Values estimated by a neural network for known or invented materials (not calculations)

* magnesium silicon nitride (010)/SrCaSi(001) junction: ML-r2SCAN+rVV10 (remark: this method failed a lab check) W_sep 1.43 J/m^2
* gold(100)/CaGa2As2(11-20) junction: ML-r2SCAN+rVV10 (remark: this method failed a lab check) W_sep 1.65 J/m^2